formula, space group, theory, "absorption cross section per particle volume (C_abs/V) for a small sphere immersed in water, 400 to 700 nm [μm²/μm³]"
tetragonal Y₅Mg₆ZnPd₄, "P4/mbm, No. 127", ML-DFT-r2SCAN, 24.2
orthorhombic Ru₂AsSi, "Amm2, No. 38", ML-DFT-r2SCAN, 9.1
tetragonal YPtGe₆, "P4/mmm, No. 123", ML-DFT-r2SCAN, 10.6
Sr2Pd6SnSb, R-3m, ML-DFT-r2SCAN, 22.8
tetragonal CrRu₃Ir₁₂, "P4/mmm, No. 123", ML-DFT-r2SCAN, 6.97
orthorhombic Cu₄SnPdAu₅I₅, "Pbam, No. 55", ML-DFT-r2SCAN, 14.6
orthorhombic ordered Nb₃In₀.₂₅Al₀.₇₅, "Pmmm, No. 47", ML-DFT-r2SCAN, 11.7
trigonal Bi₂Sn₅Se₈, "P3̄m1, No. 164", ML-r2SCAN+rVV10, 7.75
orthorhombic La₃Al₅Zn₆, "Immm, No. 71", ML-DFT-r2SCAN, 12.6
SiScBi, I4/mmm, ML-r2SCAN+rVV10, 12.7
hexagonal ScPdP, "P6̄m2, No. 187", ML-DFT-r2SCAN, 12.3
YGa6Bi4, P-6m2, ML-r2SCAN+rVV10, 8.50
hexagonal Zr₄C₃Bi, "P6₃/mmc, No. 194", ML-DFT-r2SCAN, 17.5
hexagonal MgTaRu₃Rh, "P6̄2m, No. 189", ML-DFT-r2SCAN, 9.02
Ti7Cr6, R-3m, ML-DFT-r2SCAN, 10.5
tetragonal Au₂C₄Sn, "P4₂/mnm, No. 136", ML-DFT-r2SCAN, 19.4
tetragonal Y₂MgSi₄, "P4̄m2, No. 115", ML-r2SCAN+rVV10, 14.3
monoclinic K₃RbY₅Nb₁₅Te₃₂, "C2, No. 5", ML-DFT-r2SCAN, 9.3
trigonal Ba₆Ir₂Au, "P3̄1m, No. 162", ML-DFT-r2SCAN, 23.7
orthorhombic MgHf₆Zr, "Amm2, No. 38", ML-DFT-r2SCAN, 13.7
cubic InSnF₆, "Fm3̄m, No. 225", ML-DFT-r2SCAN, 4.21
monoclinic Ti₉Be₁₀NbSi₇P, "Cm, No. 8", ML-DFT-r2SCAN, 13.6
orthorhombic Ti₂TaC₃, "Immm, No. 71", ML-DFT-r2SCAN, 10.3
tetragonal SrCa₂Al₉, "I4₁/amd, No. 141", ML-DFT-r2SCAN, 11.5
Sr2Hg4GaSn3, P-4m2, ML-DFT-r2SCAN, 12.9
orthorhombic HfCoRhCu, "Pmmm, No. 47", ML-DFT-r2SCAN, 8.16
rhombohedral Be₂Cr₁₂P₄PtSe₈, "R3̄, No. 148", ML-DFT-r2SCAN, 11.9
PdAl12, Im-3, ML-DFT-r2SCAN, 4.47
orthorhombic YAgIn₂, "Cmcm, No. 63", ML-DFT-r2SCAN, 13.5
orthorhombic YNiBeB, "P2₁2₁2₁, No. 19", ML-DFT-r2SCAN, 20.2
tetragonal Nb₅MoGa₂, "P4̄m2, No. 115", ML-DFT-r2SCAN, 10.6
Nb4Sb2Pt2S7, P-1, ML-DFT-r2SCAN, 10.6